Predictions of a model fitted to DFT for known or invented materials.

When crystalline PtN on top of Al2O3, with 7 interfacial O atoms per nm² is calculated with ML-DFT-r2SCAN (remark: a learned potential made the glass; this method failed a lab check), the effective work function is 6.1 eV.
When Nb3Pb on top of ZrO2 is calculated with ML-DFT-r2SCAN (remark: a learned potential made the glass; this method failed a lab check), the effective work function is 4.1 eV.
We ran ML-DFT-r2SCAN on largely disordered Hf3Ir on top of ZrO2, with 7 interfacial O atoms per nm² (remark: a learned potential made the glass; this method failed a lab check) and found that its effective work function is 3.5 eV.
We ran ML-DFT-r2SCAN on IrZn on top of HfSiO4 (remark: a learned potential made the glass; this method failed a lab check) and found that its effective work function is 4.2 eV.
We ran ML-DFT-r2SCAN on Ga3Mg on amorphous Al2O3 (remark: a learned potential made the glass; this method failed a lab check) and found that its effective work function is 3.6 eV.
When Al3Pd on top of Al2O3 is calculated with ML-DFT-r2SCAN (remark: a learned potential made the glass; this method failed a lab check), the effective work function is 3.7 eV.
We ran ML-DFT-r2SCAN on Bi3Pt on amorphous Al2O3 (remark: a learned potential made the glass; this method failed a lab check) and found that its effective work function is 4.3 eV.
We ran ML-DFT-r2SCAN on Zr3Ga on top of Al2O3, with 2 interfacial O atoms per nm² (remark: a learned potential made the glass; this method failed a lab check) and found that its effective work function is 3.7 eV.